{"compound": "NSb2Zr6", "space_group": "C2/m, no. 12", "system": "(001) surface plane", "method": "ML-DFT-r2SCAN", "electron work function [eV]": 3.49}
{"compound": "amorphous B51C41H8 (ρ = 1.807 g/cm³)", "method": "ML-r2SCAN+rVV10", "remark": "a learned potential made the glass", "Young's modulus (Y) [GPa]": 172}
{"compound": "Al22La5Pd2Rh3Zn33", "space_group": "C2/m, no. 12", "method": "ML-DFT-r2SCAN", "electrical resistivity at 300 K [μΩ·cm]": 38.8}
{"compound": "CuLa2S", "space_group": "Cmcm, no. 63", "method": "ML-r2SCAN+rVV10", "bare plasma frequency ωpl [eV]": 3.06}
{"compound": "La2Nd3Sr15", "space_group": "Fm-3m, no. 225", "method": "ML-DFT-r2SCAN", "electrical resistivity at 300 K [μΩ·cm]": 96}
{"compound": "BaMo2O8Zn", "space_group": "P-3m1, no. 164", "system": "Mo_Zn", "method": "ML-r2SCAN with HSE06 band edges", "remark": "further charges may be stable", "(−/0) CTL above the VBM [eV]": 4.78}
{"compound": "P2/c Lu2WO6 (100)/Fm-3m SrF2 (110) heterostructure", "method": "ML-r2SCAN+rVV10 with HSE06 band edges", "valence-band offset (film minus the substrate) [eV]": 2.29}
{"compound": "C9H6Cd2Cl3N7", "space_group": "P-1, no. 2", "method": "ML-DFT-HSE06", "estimated band gap Eg [eV]": 3.94}